Task: estimate the ML-DD-RSH-CAM result for Mg on In's site in CuInTe2 in I-42d (remark: further charges may be stable).
Answer: charge-state transition level (0/-) referenced to the VBM 0.03 eV

Task: estimate the ML-r2SCAN+rVV10 result for K(110) on sinoite-type Si<sub>2</sub>N<sub>2</sub>O(110) (remark: this method failed a lab check).
Answer: W<sub>sep</sub> 1.17 J m-2

Q: What does ML-HSE06 with spin–orbit coupling give for AlAs0.4375Sb0.5625/Al0.25Ga0.75As0.1875Sb0.8125 on InP(001) (remark: this method failed a lab check)?
A: The CBM of Al<sub>0.25</sub>Ga<sub>0.75</sub>As<sub>0.1875</sub>Sb<sub>0.8125</sub> relative to AlAs<sub>0.4375</sub>Sb<sub>0.5625</sub> is 0.06 eV.

Q: What does ML-r2SCAN meta-GGA give for PdAu3 in P-3m1?
A: The ΔH<sub>f</sub> is -0.05 eV/atom.

Q: What does ML-r2SCAN+rVV10 give for non-crystalline Al<sub>46</sub>Si<sub>22</sub>Sb<sub>32</sub> (remark: a learned potential made the glass)?
A: The Young modulus is 65 GPa.

Task: estimate the ML-r2SCAN meta-GGA result for amorphous Mo55Si42Al3 oxide (remark: a learned potential made the glass).
Answer: total dielectric constant (electronic + ionic) 7.45

Q: What does ML-r2SCAN+rVV10 give for a neutral Ag monovacancy in Ag₂CdGeSSe₃ in Cm, #8 (Ag-rich)?
A: The formation energy is 0.36 eV.

Task: estimate the ML-r2SCAN meta-GGA result for non-crystalline 47WO<sub>3</sub>–42ZnO–11TiO<sub>2</sub> (mol%) (remark: a learned potential made the glass).
Answer: total dielectric constant (electronic + ionic) 12.4

Task: estimate the ML-r2SCAN meta-GGA result for VZr deposited on HfO<sub>2</sub>, with 2 O/nm² at the interface (remark: a learned potential made the glass; this method failed a lab check).
Answer: eWF 3.55 eV

Q: What does ML-r2SCAN with HSE06 band edges give for a Sb<sub>Se</sub> center in tetragonal ZnGa<sub>2</sub>Se<sub>4</sub> (zinc gallium selenide) in I-4 (under the most favorable growth conditions for the defect) (remark: further charges may be stable)?
A: The ΔH<sub>f</sub> (E<sub>F</sub> = E<sub>VBM</sub> + E<sub>g</sub>/2) is 1.30 eV.

Task: estimate the ML-r2SCAN+rVV10 result for non-crystalline Al<sub>0.51</sub>La<sub>0.37</sub>Ba<sub>0.12</sub>O<sub>0.926</sub>N<sub>0.343</sub> (remark: a learned potential made the glass).
Answer: Young modulus 90 GPa

Q: What does ML-r2SCAN meta-GGA give for the trigonal Mo<sub>3</sub>N<sub>4</sub>H (0001) surface in P3m1?
A: The surface energy per unit area is 0.24 J m-2.